{"formula": "a-ZrO2/Ru3Be interface, interfacial oxygen 2 nm⁻²", "xc": "ML-r²SCAN", "remark": "a learned potential made the glass", "unrelaxed W_sep [J/m2]": 2.63}
{"formula": "MgF2", "sg": "P42/mnm", "case": "substitutional Se on the F site", "xc": "ML-r2SCAN with HSE06 band edges", "remark": "further charges may be stable", "(+/0) defect level above the top of the valence band [eV]": 3.28}
{"formula": "Pt3Ga2As(111) surface", "sg": "Cmcm", "xc": "ML-r²SCAN", "workfunction [eV]": 4.72}
{"formula": "Cr4AuAlC2(0001) surface", "sg": "P-6m2", "xc": "ML-BEEF-vdW, on RPBE's structures", "energy of adsorption Ead of sulfur at the BEEF-vdW level [eV]": -2.37}
{"formula": "Fm-3m Al(100)/Pm-3m K3OI(100) interface", "xc": "ML-r2SCAN+rVV10 with HSE06 band edges", "remark": "this method failed a lab check", "φBn [eV]": 0.10}
{"formula": "Mn6Mo3Se2S", "sg": "I4/mmm", "xc": "ML-PBEsol + spin-orbit coupling", "intrinsic resistivity at 300 K [μΩ·cm]": 88}
{"formula": "ZrTi2Nb", "sg": "P-3m1", "xc": "ML-r²SCAN", "K0 [GPa]": 112}
{"formula": "LiSc3Ru2(01-12) surface", "sg": "P-3m1", "xc": "ML-r²SCAN", "workfunction [eV]": 3.59}